ML-DFT-r2SCAN predicts that BaAu2Ge2 [I4/mmm] has an estimated energy band gap of 0.00 eV.
ML-r²SCAN+rVV10 with HSE06 band edges predicts that Pm-3m ThTe(111) on I4/mmm SnF4(001) (remark: this method failed a lab check) has a Schottky barrier to the conduction band of -0.08 eV.
ML-HSE06 with spin–orbit coupling predicts that AlSb/AlAs0.375Sb0.625 on GaSb(001) (remark: this method failed a lab check) has a VBM of AlSb relative to AlAs0.375Sb0.625 of 0.13 eV.
ML-r²SCAN+rVV10 predicts that Sn3MoO6 [C222] has an E_form of -1.67 eV per atom.
ML-DFT-r2SCAN gives Ba2BeSc(BO3)3 [P-1] (at 300 K) a monoisotopic lattice thermal conductivity of 2.95 W/m-K.
ML-r²SCAN+rVV10 with HSE06 band edges predicts that the beryllium(0001) (P63/mmc)/ceria(111) (Fm-3m) contact (remark: this method failed a lab check) has a Schottky barrier to the conduction band of 0.75 eV.
ML-DFT-HSE06 gives an indium dopant on a zirconium site (In_{Zr}) in Ba6Mg3Zr4Ti2O21 [P-421m] (remark: further charges may be stable) a charge-state transition level (+/0) referenced to the VBM of 0.44 eV.
ML-r²SCAN with HSE06 band edges predicts that a silicon dopant on an yttrium site (Si_{Y}) in yttrium arsenate (YAsO4) [P21/c] (in the growth that favours it most) (remark: further charges may be stable) has an E_form (EF at midgap) of 2.99 eV.
ML-DFT-r2SCAN gives a-AlYON (39.1 at.% Al, 2.1 at.% Y, 52.9 at.% O and 5.9 at.% N) (remark: a learned potential made the glass) a per-atom formation energy of -2.93 eV per atom.
ML-DFT-r2SCAN predicts that the interface between Sb3W and a-HfSiO4, with 7 O/nm² at the interface (remark: a learned potential made the glass) has a work of separation W_sep without relaxation of 1.24 J/m^2.
ML-DFT-r2SCAN gives the interface between Ti3Cd and a-Al2O3 (remark: a learned potential made the glass) a work of separation W_sep without relaxation of 2.08 J/m^2.
ML-DFT-r2SCAN gives VBO4 [I-4] an ε∞ of 3.36.
ML-DFT-r2SCAN gives Ba2CaO3 [P-3m1] an ε∞ of 3.87.
ML-r²SCAN+U gives Mn2(PO4)Cl [Pna21] (remark: without LO-TO splitting) an ω_max(Γ) of 1117 cm-1.
ML-DFT-r2SCAN predicts that the (103) face of Y2CoAu [P4/mmm] has a work function Φ of 3.28 eV.
ML-DFT-r2SCAN gives Mn2PtGe [P4/mmm] an estimated energy band gap of 0.00 eV.
ML-DFT-r2SCAN gives the neutral oxygen vacancy (V_{O}) in tellurium dioxide (TeO2) [P42/m] (O-rich) an E_f of 2.62 eV.
ML-DFT-r2SCAN gives RbCu3Se2 [C2/m] an effective mass of electrons of 0.206 m_0.
ML-HSE06 with spin–orbit coupling predicts that In0.625Ga0.375As0.5625Sb0.4375/In0.0625Al0.9375As0.5625Sb0.4375 on GaSb(001) (remark: this method failed a lab check) has a CBM of In0.0625Al0.9375As0.5625Sb0.4375 relative to In0.625Ga0.375As0.5625Sb0.4375 of 0.78 eV.
ML-r²SCAN+U and HSE06 gives ScInSiF6 [C2] a static k value of 11.2.
ML-r²SCAN+rVV10 with HSE06 band edges predicts that orthorhombic perovskite-structured lanthanum scandate (100) with a sodium(110) overlayer has a Schottky barrier to the conduction band of 1.45 eV.
ML-r²SCAN+rVV10 predicts that BaPtTeO6 [P-31c] has a G of 42.8 GPa.
ML-r²SCAN+rVV10 gives the 1T-TaS2–tin monosulfide monolayer interface an ideal work of separation (unrelaxed) of 0.38 J/m^2.
ML-DFT-r2SCAN gives the (10-1) surface of Hf3ON [C2/m] a surface energy γ of 1.61 J/m^2.